# Neural-network predictions for possibly hypothetical materials (not simulated directly)

Calculations on P-6m2 MoP(10-10) on Pnma BiCuS2(001) with ML-r²SCAN+rVV10 with HSE06 band edges (remark: this method failed a lab check) yield an electron barrier of 0.10 eV.
With ML-r²SCAN+rVV10 with HSE06 band edges, we obtain for a Cr3C2(001) (Pnma)/SrSnO3(010) (Pnma) Schottky contact, lattice match 2 (remark: this method failed a lab check) an electron barrier of 0.20 eV.
Calculations on a Zr3Te(101) (I-4)/CdSe(110) (F-43m) Schottky contact, lattice match 2 with ML-r²SCAN+rVV10 with HSE06 band edges (remark: this method failed a lab check) yield an electron barrier of -0.26 eV.
Calculations on Pnma TiSi(110) on P4/nmm LaSF(001) with ML-r²SCAN+rVV10 with HSE06 band edges (remark: this method failed a lab check) yield an electron barrier of -0.11 eV.
With ML-r²SCAN+rVV10 with HSE06 band edges, we obtain for a Nb3Te(111) (Pm-3n)/MgF2(101) (P42/mnm) Schottky contact (remark: this method failed a lab check) an electron barrier of 2.33 eV.
With ML-r²SCAN+rVV10 with HSE06 band edges, we obtain for a V2AlC(0001) (P63/mmc)/BaPdS2(010) (Cmcm) Schottky contact (remark: this method failed a lab check) an electron barrier of 0.11 eV.
Calculations on P-3m1 Sc2C(0001) on Pnma Tl2BeF4(001) with ML-r²SCAN+rVV10 with HSE06 band edges (remark: this method failed a lab check) yield an electron barrier of 1.24 eV.
Calculations on a Cu6Sn5(100) (C2/c)/Sb2Te3(0001) (R-3m) Schottky contact with ML-r²SCAN+rVV10 with HSE06 band edges (remark: this method failed a lab check) yield an electron barrier of -0.19 eV.
Calculations on a FeCo(110) (Pm-3m)/Si2N2O(110) (Cmc21) Schottky contact with ML-r²SCAN+rVV10 with HSE06 band edges (remark: this method failed a lab check) yield an electron barrier of 3.94 eV.
With ML-r²SCAN+rVV10 with HSE06 band edges, we obtain for a SrMg(110) (Pm-3m)/NdScO3(001) (Pnma) Schottky contact (remark: this method failed a lab check; 4f levels left out) an electron barrier of 1.90 eV.
Calculations on a Cu2GeTe3(010) (Imm2)/CdF2(110) (P42/mnm) Schottky contact with ML-r²SCAN+rVV10 with HSE06 band edges (remark: this method failed a lab check) yield an electron barrier of 0.52 eV.
With ML-r²SCAN+rVV10 with HSE06 band edges, we obtain for a LaRh(010) (Cmcm)/ZrO2(001) (P42/nmc) Schottky contact (remark: this method failed a lab check) an electron barrier of 0.99 eV.
With ML-r²SCAN+rVV10 with HSE06 band edges, we obtain for a Ru7B3(0001) (P63mc)/InVO4(010) (Cmcm) Schottky contact (remark: this method failed a lab check) an electron barrier of 1.29 eV.
With ML-r²SCAN+rVV10 with HSE06 band edges, we obtain for Pm-3m VTc(110) on R-3m Bi2Te3(0001) (remark: this method failed a lab check) an electron barrier of -0.68 eV.
Calculations on a Pd2Si(0001) (P-62m)/InGaP2(100) (P-4m2) [zincblende (110)] Schottky contact with ML-r²SCAN+rVV10 with HSE06 band edges (remark: this method failed a lab check) yield an electron barrier of 1.02 eV.
With ML-r²SCAN+rVV10 with HSE06 band edges, we obtain for a V2C(010) (Pbcn)/Rb2P3(001) (Fmmm) Schottky contact (remark: this method failed a lab check) an electron barrier of 1.17 eV.
Calculations on a TbMg(100) (Pm-3m)/Si(110) (Fd-3m) Schottky contact with ML-r²SCAN+rVV10 with HSE06 band edges (remark: this method failed a lab check; 4f levels left out) yield an electron barrier of 0.52 eV.
Calculations on a ThNi2(10-11) (P6/mmm)/HfO2(001) (P42/nmc) Schottky contact with ML-r²SCAN+rVV10 with HSE06 band edges (remark: this method failed a lab check) yield an electron barrier of 1.53 eV.
Calculations on a Ta2N(10-10) (P-31m)/CaSb2O6(11-20) (P-31m) Schottky contact with ML-r²SCAN+rVV10 with HSE06 band edges (remark: this method failed a lab check) yield an electron barrier of 0.52 eV.
With ML-r²SCAN+rVV10 with HSE06 band edges, we obtain for Pm-3m HoTl(110) on R-3m Ba3P2O8(01-15) (remark: this method failed a lab check; 4f levels left out) an electron barrier of 1.78 eV.
With ML-r²SCAN+rVV10 with HSE06 band edges, we obtain for Fm-3m NdSb(100) on P43212 ZnP2(001) (remark: this method failed a lab check; 4f levels left out) an electron barrier of 0.99 eV.
Calculations on a TiSi(001) (Pnma)/CaO(100) (Fm-3m) Schottky contact with ML-r²SCAN+rVV10 with HSE06 band edges (remark: this method failed a lab check) yield an electron barrier of 1.65 eV.
With ML-r²SCAN+rVV10 with HSE06 band edges, we obtain for a PrCd(100) (Pm-3m)/TaON(111) (P21/c) Schottky contact (remark: this method failed a lab check; 4f levels left out) an electron barrier of 0.32 eV.
With ML-r²SCAN+rVV10 with HSE06 band edges, we obtain for a ScSe(100) (Fm-3m)/Ba2OTe(001) (P4/nmm) Schottky contact (remark: this method failed a lab check) an electron barrier of 0.24 eV.